spinel HgCr$_2$Se$_4$, neutral Cr monovacancy, Cr-rich limit by ML-DFT-r2SCAN → formation energy E$_f$ 3.92 eV
TiZr$_4$N$_6$ [C2/m, monoclinic], neutral N monovacancy, N-rich limit by ML-DFT-r2SCAN → formation energy E$_f$ 3.46 eV
SrZnSi2O6 [C2/c], neutral O vacancy, O-rich by ML-DFT-r2SCAN → formation energy E$_f$ 5.64 eV
CaCoSe$_2$O$_6$ [C2/c, monoclinic], neutral O monovacancy, O-rich limit by ML-r2SCAN+U → formation energy E$_f$ 2.67 eV
CaV$_3$O$_6$ [C2/m, monoclinic], neutral vanadium monovacancy, V-rich limit by ML-DFT-r2SCAN → formation energy E$_f$ 3.78 eV
Sc$_2$Mg$_2$Hf [I4/mmm, tetragonal], neutral Mg monovacancy, Mg-rich limit by ML-DFT-r2SCAN → formation energy E$_f$ 1.30 eV
Ir$_{13}$Sn$_{12}$Si$_{16}$ [Pm-3m, cubic], neutral Ir monovacancy, Ir-rich limit by ML-DFT-PBEsol → formation energy E$_f$ 0.48 eV
K$_2$ZnS$_2$ [Ibam, orthorhombic], neutral S monovacancy, S-rich limit by ML-r2SCAN+rVV10 → formation energy E$_f$ 3.76 eV
Sr2GeSe4 [P21], neutral Se vacancy, Se-rich by ML-r2SCAN+rVV10 → formation energy E$_f$ 1.59 eV
BaSiO$_3$ [P4mm, tetragonal], neutral O monovacancy, O-rich limit by ML-DFT-r2SCAN → formation energy E$_f$ 5.37 eV
SrBe$_2$In$_4$Se$_{10}$ [I-42m, tetragonal], neutral Se monovacancy, Se-rich limit by ML-r2SCAN+rVV10 → formation energy E$_f$ 0.74 eV
MgNb2Ru4Sn [R-3m], neutral Ru vacancy, Ru-rich by ML-DFT-r2SCAN → formation energy E$_f$ 1.67 eV
Ba$_2$CaIrO$_6$ [Fm-3m, cubic], neutral O monovacancy, O-rich limit by ML-DFT-r2SCAN → formation energy E$_f$ 3.37 eV
Nb$_2$O$_5$ [I4/mmm, tetragonal], neutral O monovacancy, O-rich limit by ML-DFT-r2SCAN → formation energy E$_f$ 3.37 eV
KOsSn$_2$ [Cmcm, orthorhombic], neutral Sn monovacancy, Sn-rich limit by ML-DFT-r2SCAN → formation energy E$_f$ 1.94 eV
Mg$_3$Ga$_3$N$_5$ [P-1, triclinic], neutral N monovacancy, N-rich limit by ML-DFT-r2SCAN → formation energy E$_f$ 2.49 eV
VAu$_2$ [P6/mmm, hexagonal], neutral vanadium monovacancy, V-rich limit by ML-DFT-r2SCAN → formation energy E$_f$ 1.46 eV
Ba$_5$As$_2$Te$_2$ [Cmcm, orthorhombic], neutral Te monovacancy, Te-rich limit by ML-r2SCAN+rVV10 → formation energy E$_f$ 4.36 eV
ZrPtP [P-6m2, hexagonal], neutral Pt monovacancy, Pt-rich limit by ML-DFT-r2SCAN → formation energy E$_f$ 1.16 eV
Hf$_8$Ga$_2$C$_3$N$_3$ [R3, rhombohedral], neutral Ga monovacancy, Ga-rich limit by ML-DFT-r2SCAN → formation energy E$_f$ 2.70 eV
BaCaAuGe$_3$ [Fmmm, orthorhombic], neutral Au monovacancy, Au-rich limit by ML-DFT-r2SCAN → formation energy E$_f$ 1.53 eV
BiRhS [P2$_1$3, cubic], neutral Bi monovacancy, Bi-rich limit by ML-r2SCAN+rVV10 → formation energy E$_f$ 3.47 eV
Cs2HfTa7V2PbO27 [P21/c], neutral V vacancy, V-rich by ML-DFT-r2SCAN → formation energy E$_f$ 10.17 eV
Zn$_3$In$_8$SiNi$_{36}$ [P4$_2$/nnm, tetragonal], neutral Ni monovacancy, Ni-rich limit by ML-DFT-r2SCAN → formation energy E$_f$ 0.53 eV